{"compound": "Al1 B1 Mg1 O4 (110) surface", "space_group": "Ccc2", "system": "from the bulk band edges", "method": "ML-DFT (r2SCAN)", "valence band maximum below the vacuum level [eV]": 7.28}
{"compound": "lutetium orthotantalate (101) surface", "space_group": "I41/amd", "system": "from the bulk band edges", "method": "ML-DFT (r2SCAN)", "valence band maximum below the vacuum level [eV]": 6.18}
{"compound": "O5 Sc2 W1 (101) surface", "space_group": "Pm", "system": "from the bulk band edges", "method": "ML-hybrid DFT (HSE06)", "valence band maximum below the vacuum level [eV]": 4.46}
{"compound": "Cd1 Cl6 Cr1 K1 (11-20) surface", "space_group": "P-31c", "system": "from the bulk band edges", "method": "ML-r²SCAN+rVV10", "valence band maximum below the vacuum level [eV]": 7.47}
{"compound": "Gd4TiO4Se4", "space_group": "C2/m", "system": "(20-1) surface, from the bulk band edges", "method": "ML-hybrid DFT (HSE06)", "valence band maximum below the vacuum level [eV]": 6.00}
{"compound": "C5H6AgN3O3 (03-1) surface", "space_group": "P1", "system": "from the bulk band edges", "method": "ML-DFT (r2SCAN)", "valence band maximum below the vacuum level [eV]": 5.67}
{"compound": "silver antimony disulfide (110) surface", "space_group": "P21/c", "system": "from the bulk band edges", "method": "ML-hybrid DFT (HSE06)", "valence band maximum below the vacuum level [eV]": 5.75}
{"compound": "KF", "space_group": "Fm-3m", "system": "(110) surface, from the bulk band edges", "method": "ML-DFT (r2SCAN)", "valence band maximum below the vacuum level [eV]": 6.66}